Estimates from a network trained on simulations for known or invented materials:

Task: estimate the ML-DFT-r2SCAN result for LaGe4As6 (I-42m).
Answer: compression modulus 55 GPa